At the ML-r²SCAN level, the (101) surface of Ti4VP3 (I4/mcm) shows a surface energy of 2.06 J m⁻².
According to ML-r²SCAN, LiPd3Ni3AsF3 (#187) has an E_f of -1.06 eV/atom.
According to ML-r²SCAN+rVV10, Mg2CdZn2Se5 (Cmc21) (temperature: 300) has a mean κ_lat at 300 K with no phonon–isotope scattering (r2SCAN phonon BTE) of 5.8 W/mK.
According to ML-HSE06, CsLuF4 (#14) has a predicted band gap of 8.24 eV.
At the ML-r²SCAN level, Zr6Al7 (#166) shows a plasma energy ħω_p of 2.50 eV.
According to ML-r²SCAN+U, Sr6Y3Cu8AlCo22 (P2/m) has a rigidity modulus of 36.7 GPa.
At the ML-r²SCAN level, a neutral vacancy on the Sc sublattice in BaSc(BO3)F2 (#190) (μ_Sc at the Sc-rich limit) shows an E_f of 14.78 eV.
At the ML-HSE06 level, Ca3FeHfTaO9 (#14) shows a predicted band gap of 3.90 eV.